# Approximate values from a learned model for real and hypothetical materials

ML-r2SCAN meta-GGA gives a neutral N vacancy in Zr6MoC3N14 (Immm) (N-rich) a defect formation enthalpy ΔH_f of 1.3 eV.